# Estimates from a network trained on simulations for materials that may not exist (not simulated directly)

We ran ML-r²SCAN+rVV10 on PdSi (101) [Pnma] with a ZnGeO3 (0001) [R-3] overlayer (remark: this method failed a lab check) and found that its work of separation (WoS) is 1.18 J/m^2.
We ran ML-r²SCAN+rVV10 on SrMg (100) [Pm-3m] with a LuS (100) [Fm-3m] overlayer, coincidence cell 3 (remark: this method failed a lab check) and found that its work of separation (WoS) is 1.09 J/m^2.
When I-43d Cu15Si4(110) on P63/mcm Zr5Al3C(0001) is calculated with ML-r²SCAN+rVV10 (remark: this method failed a lab check), the work of separation (WoS) is 3.62 J/m^2.
When CaMg2Sb2 (10-11) [P-3m1] with a CaCl2 (100) [Pnnm] overlayer is calculated with ML-r²SCAN+rVV10 (remark: this method failed a lab check), the work of separation (WoS) is 0.38 J/m^2.
We ran ML-r²SCAN+rVV10 on ZnP2 (001) [P43212] with a RbYS2 (0001) [R-3m] overlayer, coincidence cell 2 (remark: this method failed a lab check) and found that its work of separation (WoS) is 0.21 J/m^2.
We ran ML-r²SCAN+rVV10 on InPS4 (100) [I-4] with a Ni3C (01-12) [R-3c] overlayer (remark: this method failed a lab check) and found that its work of separation (WoS) is 2.16 J/m^2.
When TaON (100) [P21/c] with a Cs2HgO2 (110) [I4/mmm] overlayer is calculated with ML-r²SCAN+rVV10 (remark: this method failed a lab check), the work of separation (WoS) is 0.68 J/m^2.
We ran ML-r²SCAN+rVV10 on Bi2MgO6 (110) [P42/mnm] with a SiC2N4 (110) [Pn-3m] overlayer (remark: this method failed a lab check) and found that its work of separation (WoS) is 1.32 J/m^2.
When ZnV2O6 (10-1) [C2/m] with a Ca3WO6 (001) [P21/c] overlayer, coincidence cell 2 is calculated with ML-r²SCAN+rVV10 (remark: this method failed a lab check), the work of separation (WoS) is 1.39 J/m^2.
When NiFe2O4 (100) [Imma] [spinel (110)] with a LaCuO3 (11-20) [R-3c] overlayer is calculated with ML-r²SCAN+rVV10 (remark: this method failed a lab check), the work of separation (WoS) is 3.04 J/m^2.
We ran ML-r²SCAN+rVV10 on KH (100) [Fm-3m] with a B13C2 (01-12) [R-3m] overlayer, coincidence cell 3 (remark: this method failed a lab check) and found that its work of separation (WoS) is 1.51 J/m^2.
When LaZn5 (0001) [P6/mmm] with a TiN (100) [Fm-3m] overlayer is calculated with ML-r²SCAN+rVV10 (remark: this method failed a lab check), the work of separation (WoS) is 1.63 J/m^2.
When Cu2GeTe3 (010) [Imm2] with a NbSb2 (001) [C2/m] overlayer is calculated with ML-r²SCAN+rVV10 (remark: this method failed a lab check), the work of separation (WoS) is 1.69 J/m^2.
We ran ML-r²SCAN+rVV10 on AlF3 (0001) [R-3c] with a SiSe2 (010) [Ibam] overlayer (remark: this method failed a lab check) and found that its work of separation (WoS) is 0.17 J/m^2.
When P-3m1 CaMg2Sb2(0001) on R-3m SrUO4(01-12), fit 2 is calculated with ML-r²SCAN+rVV10 (remark: this method failed a lab check), the work of separation (WoS) is 0.94 J/m^2.
We ran ML-r²SCAN+rVV10 on P63/mmc BN(0001) on P63/mmc BaAgSb(10-12) (remark: this method failed a lab check) and found that its work of separation (WoS) is 0.34 J/m^2.
When Ag2BaGeS4 (100) [I-42m] with a BaZnO2 (10-10) [P3121] overlayer is calculated with ML-r²SCAN+rVV10 (remark: this method failed a lab check), the work of separation (WoS) is 1.13 J/m^2.
We ran ML-r²SCAN+rVV10 on GeO2 (110) [P42/mnm] with a Li (111) [Im-3m] overlayer (remark: this method failed a lab check) and found that its work of separation (WoS) is 2.75 J/m^2.
We ran ML-r²SCAN+rVV10 on Hf5Te4 (110) [I4/m] with a TiIr3 (100) [Pm-3m] overlayer (remark: this method failed a lab check) and found that its work of separation (WoS) is 2.91 J/m^2.
We ran ML-r²SCAN+rVV10 on Ca4As2O (101) [I4/mmm] with a PtO2 (100) [Pnnm] overlayer (remark: this method failed a lab check) and found that its work of separation (WoS) is 2.77 J/m^2.
We ran ML-r²SCAN+rVV10 on Si2CN4 (100) [Aea2] with a Si3N4 (10-10) [P31c] overlayer (remark: this method failed a lab check) and found that its work of separation (WoS) is 2.42 J/m^2.
When Bi3Se4 (0001) [R-3m] with a LiNbO2 (0001) [P63/mmc] overlayer is calculated with ML-r²SCAN+rVV10 (remark: this method failed a lab check), the work of separation (WoS) is 0.75 J/m^2.
We ran ML-r²SCAN+rVV10 on ZrTe3 (10-1) [P21/m] with a HoMg (110) [Pm-3m] overlayer, coincidence cell 4 (remark: this method failed a lab check) and found that its work of separation (WoS) is 2.01 J/m^2.
When LiC (112) [Immm] with an YP (100) [Fm-3m] overlayer is calculated with ML-r²SCAN+rVV10 (remark: this method failed a lab check), the work of separation (WoS) is 0.71 J/m^2.
We ran ML-r²SCAN+rVV10 on Pm-3m CoAl(110) on I4/mmm OsAl2(110) (remark: this method failed a lab check) and found that its work of separation (WoS) is 4.35 J/m^2.
When Ta4AlC3 (0001) [P63/mmc] with a NdHg (100) [Pm-3m] overlayer is calculated with ML-r²SCAN+rVV10 (remark: this method failed a lab check), the work of separation (WoS) is 3.08 J/m^2.
We ran ML-r²SCAN+rVV10 on Sb2S3 (100) [Pnma] with a Pd7Se4 (010) [P21212] overlayer (remark: this method failed a lab check) and found that its work of separation (WoS) is 0.94 J/m^2.
We ran ML-r²SCAN+rVV10 on Rb2PtS2 (013) [Immm] with a Sr2PdO3 (001) [Immm] overlayer, coincidence cell 3 (remark: this method failed a lab check) and found that its work of separation (WoS) is 0.59 J/m^2.
When ZnAs2 (100) [P21/c] with an YAlO3 (100) [Pnma] overlayer is calculated with ML-r²SCAN+rVV10 (remark: this method failed a lab check), the work of separation (WoS) is 0.75 J/m^2.
When HfO2 (110) [Fm-3m] with a ZnGa2Se4 (100) [I-4] overlayer is calculated with ML-r²SCAN+rVV10 (remark: this method failed a lab check), the work of separation (WoS) is 0.37 J/m^2.
We ran ML-r²SCAN+rVV10 on W (110) [Im-3m] with a Sc5Si3 (0001) [P63/mcm] overlayer (remark: this method failed a lab check) and found that its work of separation (WoS) is 3.82 J/m^2.
We ran ML-r²SCAN+rVV10 on InGaO3 (10-12) [P63/mmc] with a NiB (111) [Cmcm] overlayer (remark: this method failed a lab check) and found that its work of separation (WoS) is 1.79 J/m^2.